Compound	Space group	Case	Theory	Remark	Result
CdCl₂(0001) grown on K₂S₃(010)	-	-	ML-r²SCAN+rVV10 with HSE06 band edges	-	ΔEv (CdCl₂ relative to K₂S₃) -4.06 eV
FeK₂P₂S₆	P2₁/c	-	ML-hybrid DFT (HSE06)	-	electronic part of the relative permittivity (εel) 4.13
Ag5CsTe3	P42/mnm	Nd on the Ag site	ML-DD-RSH-CAM	further charges may be stable; 4f levels left out	(+/0) donor level above the valence band 0.62 eV
InPt₄Dy (111) surface	F4̄3m	-	ML-DFT (r2SCAN)	-	surface energy σ 1.40 J/m²
Re₃Ga₆In₁₈MnHf₄	P4̄m2	-	ML-DFT (r2SCAN)	-	plasma frequency ωp 2.38 eV
AgPO₃	Fd3̄m	-	ML-DFT (r2SCAN)	-	predicted band gap 2.33 eV
SrTiIrO6	P-4	-	ML-hybrid DFT (HSE06)	-	electronic part of the relative permittivity (εel) 5.49
CaZn3Al2	P63/mmc	(10-10) surface	ML-RPBE	-	RPBE adsorption energy of O -1.63 eV
Ce₃Rb₁₂S₈O₄	P1̄	-	ML-DFT (r2SCAN)	-	formation energy per atom -1.87 eV per atom
SiP4C3N12	P1	-	ML-r²SCAN+rVV10	-	bulk modulus B 79 GPa
Si0.3125Ge0.6875/Si0.84375Ge0.15625 on Si0.5Ge0.5(001)	-	-	ML-HSE06+SOC	this method failed a lab check	ΔEc (Si₀.₈₄₃₇₅Ge₀.₁₅₆₂₅ relative to Si₀.₃₁₂₅Ge₀.₆₈₇₅) -0.44 eV
GaAgTe₂	I4̄2d	Mg_Ga defect	ML-hybrid DFT (HSE06)	further charges may be stable	(0/-) acceptor level above the valence band 0.03 eV
Sn/SiGe (Ge content 65.625%) grown on ZnSe₀.₃₁₂₅Te₀.₆₈₇₅(110)	-	-	ML-HSE06+SOC	this method failed a lab check	ΔEv (Sn relative to Si₀.₃₄₃₇₅Ge₀.₆₅₆₂₅) 0.08 eV
Pd₅VS (101) surface	P4/mmm	-	ML-DFT (r2SCAN)	-	surface energy σ 1.33 J/m²
TiCoLa₂S₅	P2₁/m	-	ML-r²SCAN and r²SCAN+rVV10	-	εs 24.3
amorphous Sb28Ga20S52	-	-	an ML model of a learned potential	-	ρ 4.16 g/cm3
CrVNa₆F₁₀	Cm	-	ML-r²SCAN and HSE06	-	εs 6.26
Y₂OSe₂	R3̄m	Seᵢ defect, defect formation energy minimized over growth conditions	ML-r²SCAN+rVV10 with HSE06 band edges	further charges may be stable	defect formation energy E^f for a mid-gap Fermi level 2.33 eV
C₁₄H₉O₁₀Mo₂Yb	P1̄	-	ML-hybrid DFT (HSE06)	-	predicted band gap 3.13 eV
Cr7O5F11	C2	(100) surface, from the bulk band edges	ML-DFT (r2SCAN)	-	E_vac − E_VBM 7.23 eV
amorphous B0.7Al0.3O1.5 on monolayer WS2	-	-	ML-r²SCAN with hybrid band edges	a learned potential made the glass; this method failed a lab check	ΔEc (B₀.₇Al₀.₃O₁.₅ relative to WS₂) 2.77 eV
SnMgCu₂S₄	I4̄2m	Li_Mg defect	ML-r²SCAN with HSE06 band edges	further charges may be stable	(0/-) acceptor level above the valence band 0.08 eV
Ag₂Ca₂SiO₅ (201) surface	C2	-	ML-DFT (r2SCAN)	-	surface energy σ 0.78 J/m²
Mg₂Ti₃B₄	C2/m	-	ML-r²SCAN+rVV10	-	formation energy per atom -0.65 eV per atom
Rb₆I₄BrF	C2/c	-	ML-hybrid DFT (HSE06)	-	predicted band gap 4.87 eV
BiGdTe₃	P2₁/m	neutral V_Te defect, Te-rich conditions	ML-r²SCANh	-	formation energy E_f 1.98 eV
AgTeF₅	Pnma	-	ML-r²SCAN+rVV10	without LO-TO splitting	highest optical phonon frequency at Γ 606 cm⁻¹
Zr₈OSc₂ (201̄) surface	C2/m	-	ML-DFT (r2SCAN)	-	work function Φ 3.70 eV
Si₂P	P1	-	ML-hybrid DFT (HSE06)	-	predicted band gap 1.18 eV
Cr₃C₂(001)/AlInAs₂(100) [zincblende (110)]	-	-	ML-r²SCAN+rVV10 with HSE06 band edges	this method failed a lab check	φBn 0.34 eV
Ga₂HgF₆	Fd3̄m	-	ML-hybrid DFT (HSE06)	-	electronic part of the relative permittivity (εel) 2.55
LuAc₃As₄	Fm3̄m	-	ML-DFT (r2SCAN)	-	electron effective mass m* 0.201 m_e